Machine-learning estimates, not calculations

1. zinc-blende aluminum antimonide (111)B/monoclinic CaGa4O7 (20-1): surrogate r²SCAN+rVV10 work of separation 2.2 J m-2
2. lanthanum (111) on TaN-terminated ε-TaN-structured tantalum nitride (11−21): surrogate r²SCAN+rVV10 (remark: this method has passed no lab check, and failed one on pairs that react) work of separation 2.8 J m-2
3. hexagonal nickel arsenide (10-10)/cubic ScNiSb (110): surrogate r²SCAN+rVV10 (remark: this method failed a lab check: work of separation) work of separation 1.9 J m-2
4. CaCu5-type YCo5 (0001)/tetragonal zirconium silicon sulfide (001): surrogate r²SCAN+rVV10 work of separation 2.1 J m-2
5. tetragonal AlGaAs2 (100) [zincblende (110)]/cubic cadmium telluride (110): surrogate r²SCAN+rVV10 work of separation 0.5 J m-2
6. CsCl-type SmRh (110)/hexagonal zinc oxide (10-10): surrogate r²SCAN+rVV10 (remark: this method failed a lab check: work of separation) work of separation 2.1 J m-2
7. hexagonal magnesium (0001)/orthorhombic Y3Ge4 (001): surrogate r²SCAN+rVV10 work of separation 1.4 J m-2
8. hexagonal cadmium (10-10)/hexagonal LaGa2 (10-11): surrogate r²SCAN+rVV10 work of separation 1.6 J m-2
9. triclinic Fe3Al2Si3 (001)/tin selenide (100) (Pnma): surrogate r²SCAN+rVV10 work of separation 1.6 J m-2
10. anti-ThCr2Si2-type La2BiO2 (101)/fcc palladium (100): surrogate r²SCAN+rVV10 work of separation 2.3 J m-2
11. I4/mmm La2BiO2(101) on Pm-3m TiRu(111): surrogate r²SCAN+rVV10 work of separation 2.6 J m-2
12. orthorhombic nickel monosilicide (001)/monoclinic yttrium niobate (22-1): surrogate r²SCAN+rVV10 (remark: this method failed a lab check: work of separation) work of separation 1.3 J m-2